Estimates for ideal, clean interfaces

Rh (110) with a ZrSi (010) overlayer by ML-estimated r²SCAN+rVV10 => ideal work of separation 4.68 J m-2
CoSi$_2$ (110) with a Cu (111) overlayer by ML-estimated r²SCAN+rVV10 => ideal work of separation 3.33 J m-2
MgO (100) with a MnAs (10$\bar{1}$1) overlayer by ML-estimated r²SCAN+rVV10 (remark: this method failed a lab check: work of separation) => ideal work of separation 0.64 J m-2
LaRh (010) with a NbGe$_2$ (10$\bar{1}$0) overlayer by ML-estimated r²SCAN+rVV10 => ideal work of separation 2.61 J m-2
P-43m Cu3TaS4(110) on I-42d CuAlS2(110) by ML-estimated r²SCAN+rVV10 => ideal work of separation 0.8 J m-2
ScSb (100) with a ZrGe$_2$ (001) overlayer by ML-estimated r²SCAN+rVV10 => ideal work of separation 1.22 J m-2
SrZn$_2$As$_2$ (0001) with an YCu$_5$ (0001) overlayer by ML-estimated r²SCAN+rVV10 (remark: this method failed a lab check: work of separation) => ideal work of separation 1.85 J m-2
AgScSe$_2$ (10$\bar{1}$0) with a K (111) overlayer by ML-estimated r²SCAN+rVV10 (remark: this method failed a lab check: work of separation) => ideal work of separation 0.85 J m-2
Ti$_3$AlN (100) with a TiSi$_2$ (010) [Fddd] overlayer by ML-estimated r²SCAN+rVV10 => ideal work of separation 2.75 J m-2
Ba$_3$SnO (111) with a Cr$_2$AlC (0001) overlayer by ML-estimated r²SCAN+rVV10 => ideal work of separation 2.32 J m-2
HoMg (100) with a Mo$_2$N (001) overlayer by ML-estimated r²SCAN+rVV10 => ideal work of separation 2.99 J m-2
CuAl$_2$ (110) with a Ti$_3$Al (10$\bar{1}$0) overlayer by ML-estimated r²SCAN+rVV10 => ideal work of separation 3.42 J m-2
Sr$_3$GaN$_3$ (0001) with a Cu$_3$PSe$_4$ (010) overlayer by ML-estimated r²SCAN+rVV10 => ideal work of separation 1.1 J m-2
Fd-3m LiGa(110) on Fm-3m LaS(100) by ML-estimated r²SCAN+rVV10 => ideal work of separation 1.15 J m-2
Ca$_2$Si (001) with an InSbS$_3$ (001) overlayer by ML-estimated r²SCAN+rVV10 => ideal work of separation 1.61 J m-2
Be (0001) with a NbRh$_3$ (100) overlayer by ML-estimated r²SCAN+rVV10 => ideal work of separation 4.83 J m-2